In₃Te₅Ir₂Pt₂₅ [P4/mmm] by ML-r²SCAN -> B_0 177 GPa
CaLaCrTiO6 [Cm] by ML-r²SCAN (remark: without LO-TO splitting) -> maximum zone-center phonon frequency (no LO-TO splitting) 776 cm^-1
β-AlₓIn₁₋ₓGaO₃ (x = 0.75)–β-(AlₓGa₁₋ₓ)₂O₃ (x = 0.375) heterointerface (substrate: β-AlIn₀.₅Ga₀.₅O₃(001)) by an ML model of a dielectric-dependent hybrid with spin–orbit coupling (remark: this method failed a lab check) -> conduction band lineup (second layer measured from the first layer) 0.16 eV
V6Cr2Al [Fm-3m] by ML-r²SCAN -> E_form -0.03 eV atom⁻¹
amorphous Co49Si51 at 2.539 g/cm³ by ML-r²SCAN+rVV10 (remark: a learned potential made the glass) -> elastic modulus (E) 198 GPa
Cs4RhO5 [I4] by ML-r²SCAN -> predicted bandgap 0.91 eV
lanthanum indium oxide (La₃In₅O₁₂) [Pm] by ML-r²SCAN -> B_0 148 GPa
calcium gadolinium yttrium selenide (Ca₂Gd₃YSe₈) [P1], zirconium incorporated on the yttrium sublattice (ZrY) by ML-r²SCAN with HSE06 band edges (remark: further charges may be stable) -> (0/+) donor level above the valence band 1.79 eV
amorphous 69SnO₂·28ZnO·3WO₃ by ML-r²SCAN with HSE06's shift (remark: a learned potential made the glass; this method failed a lab check) -> predicted Tauc gap energy E_T 2.38 eV
Pa(SO4)2F [P-3m1] by ML-HSE06 -> predicted bandgap 3.74 eV
La₀.₇Be₀.₃O₁.₃₅ on a GaN substrate by ML-r²SCAN with hybrid band edges (remark: a learned potential made the glass; this method failed a lab check) -> electron injection barrier 1.82 eV
lithium gold germanide (Li₂AuGe) [F-43m] by ML-HSE06 -> predicted bandgap 0.00 eV
zirconium vanadium oxide (ZrVO₃) [P3m1] by ML-r²SCAN+U -> effective mass of holes 9.2 m_e
zinc tungsten nitride (Zn₃WN₄) [Pmn2₁], nitrogen-on-zinc antisite (NZn) by ML-r²SCAN with HSE06 band edges (remark: further charges may be stable) -> (0/+) donor level above the valence band 1.37 eV
sodium barium fluoride (Na₄Ba₃F₁₀) [R3m] by ML-r²SCAN -> effective mass of electrons 0.60 m_e
(013)-oriented intermetallic Al₂Au surface [Pnma] by ML-PBEsol -> surface energy σ 1.17 J m⁻²